Estimated by a model fitted to DFT

Task: estimate the ML-predicted r2SCAN+rVV10 result for cubic Mo3Si(100)/monoclinic BiVO4(010) (remark: this method failed a lab check: work of separation).
Answer: ideal work of separation (W_sep) 1.92 J/m^2

Q: What does ML-predicted r2SCAN+rVV10 give for cubic TmMg(100)/TiO2(100) (P42/mnm) (remark: this method failed a lab check: work of separation)?
A: The ideal work of separation (W_sep) is 2.7 J/m^2.

Q: What does ML-predicted r2SCAN+rVV10 give for cubic AcH2(111)/rhombohedral Al2O3(0001) (remark: this method failed a lab check: work of separation)?
A: The ideal work of separation (W_sep) is 1.51 J/m^2.

Task: estimate the ML-predicted r2SCAN+rVV10 result for P63/mmc WS2(0001) on Pnma LaGaO3(110).
Answer: ideal work of separation (W_sep) 0.35 J/m^2

Q: What does ML-predicted r2SCAN+rVV10 give for cubic HfIr3(111)/hexagonal Pd2Si(11-21)?
A: The ideal work of separation (W_sep) is 4.26 J/m^2.

Task: estimate the ML-predicted r2SCAN+rVV10 result for cubic LaPb3(110)/cubic Co2FeAl(110).
Answer: ideal work of separation (W_sep) 2.19 J/m^2

Task: estimate the ML-predicted r2SCAN+rVV10 result for cubic TiIr3(100)/tetragonal ZrAl3(001).
Answer: ideal work of separation (W_sep) 6.91 J/m^2

Task: estimate the ML-predicted r2SCAN+rVV10 result for Fd-3m SrPd2(111) on R-3m PdCoO2(01-12).
Answer: ideal work of separation (W_sep) 1.95 J/m^2

Q: What does ML-predicted r2SCAN+rVV10 give for cubic PrHg(110)/monoclinic NbSb2(20-1)?
A: The ideal work of separation (W_sep) is 1.86 J/m^2.

Q: What does ML-predicted r2SCAN+rVV10 give for tetragonal InGaP2(100) [zincblende (110)]/tetragonal BaWO4(001)?
A: The ideal work of separation (W_sep) is 0.57 J/m^2.

Task: estimate the ML-predicted r2SCAN+rVV10 result for a Mg(0001)/Ta-terminated ε-Fe2N-type Ta2N(0001) stack (remark: this method has passed no lab check, and failed one on pairs that react).
Answer: separation work 3.09 J/m^2

Q: What does ML-predicted r2SCAN+rVV10 give for orthorhombic W2C(010)/orthorhombic Ca2Al2O5(010) (remark: this method failed a lab check: work of separation)?
A: The ideal work of separation (W_sep) is 2.41 J/m^2.

Task: estimate the ML-predicted r2SCAN+rVV10 result for P6/mmm NbAu2(11-20) on I4mm BaSrTi2O6(100) [perovskite (110)] (remark: this method failed a lab check: work of separation).
Answer: ideal work of separation (W_sep) 1.46 J/m^2

Task: estimate the ML-predicted r2SCAN+rVV10 result for cubic VTc(110)/cubic NiSi2(110).
Answer: ideal work of separation (W_sep) 4.28 J/m^2

Task: estimate the ML-predicted r2SCAN+rVV10 result for Pnma HfSi(001) on Cmcm Pd3Te2(110).
Answer: ideal work of separation (W_sep) 2.95 J/m^2

Task: estimate the ML-predicted r2SCAN+rVV10 result for Cmc21 Bi2SiO5(110) on R-3m Cs2O(10-14).
Answer: ideal work of separation (W_sep) 0.78 J/m^2

Q: What does ML-predicted r2SCAN+rVV10 give for P6322 Ni3N(11-21) on Cmcm TaB(001)?
A: The ideal work of separation (W_sep) is 4.96 J/m^2.

Q: What does ML-predicted r2SCAN+rVV10 give for tetragonal Mo3B2(110)/cubic LaNi2(110)?
A: The ideal work of separation (W_sep) is 4.01 J/m^2.

Task: estimate the ML-predicted r2SCAN+rVV10 result for hexagonal Mg(10-10)/monoclinic Ag2ZnSiS4(010) (remark: this method failed a lab check: work of separation).
Answer: ideal work of separation (W_sep) 0.85 J/m^2

Q: What does ML-predicted r2SCAN+rVV10 give for Pm-3m HoRh(100) on Pm-3m ScPt(111)?
A: The ideal work of separation (W_sep) is 3.81 J/m^2.

Q: What does ML-predicted r2SCAN+rVV10 give for P4/nmm Ta2Se(001) on Fm-3m CaF2(111) (remark: this method failed a lab check: work of separation)?
A: The ideal work of separation (W_sep) is 0.34 J/m^2.

Q: What does ML-predicted r2SCAN+rVV10 give for tetragonal SrGa4(112)/cubic Co2MnSn(100)?
A: The ideal work of separation (W_sep) is 3.15 J/m^2.

Q: What does ML-predicted r2SCAN+rVV10 give for cubic LaTe(100)/cubic BaTe(100) (remark: this method failed a lab check: work of separation)?
A: The ideal work of separation (W_sep) is 0.45 J/m^2.

Task: estimate the ML-predicted r2SCAN+rVV10 result for cubic Mo(110)/orthorhombic V2C(111).
Answer: ideal work of separation (W_sep) 4.72 J/m^2

Task: estimate the ML-predicted r2SCAN+rVV10 result for tetragonal Ta2Se(001)/orthorhombic AgCd2GaS4(100) (remark: this method failed a lab check: work of separation).
Answer: ideal work of separation (W_sep) 0.42 J/m^2

Task: estimate the ML-predicted r2SCAN+rVV10 result for cubic Au(111)/rhombohedral PdCoO2(0001).
Answer: ideal work of separation (W_sep) 3.57 J/m^2

Task: estimate the ML-predicted r2SCAN+rVV10 result for P63/mmc La(0001) on I41/amd MoB(001).
Answer: ideal work of separation (W_sep) 3.2 J/m^2

Task: estimate the ML-predicted r2SCAN+rVV10 result for orthorhombic SrSn(111)/monoclinic Ni3Sn4(100).
Answer: ideal work of separation (W_sep) 1.95 J/m^2

Q: What does ML-predicted r2SCAN+rVV10 give for tetragonal Rb2CaH4(001)/cubic CaS(100)?
A: The ideal work of separation (W_sep) is 0.24 J/m^2.

Q: What does ML-predicted r2SCAN+rVV10 give for cubic Nb(110)/cubic PrPt2(110)?
A: The ideal work of separation (W_sep) is 3.84 J/m^2.

Task: estimate the ML-predicted r2SCAN+rVV10 result for cubic LiZn(111)/hexagonal TaB2(10-11).
Answer: ideal work of separation (W_sep) 1.91 J/m^2

Task: estimate the ML-predicted r2SCAN+rVV10 result for monoclinic MoO2(10-1)/cubic Mg2GeO4(111) (remark: this method failed a lab check: work of separation).
Answer: ideal work of separation (W_sep) 3.39 J/m^2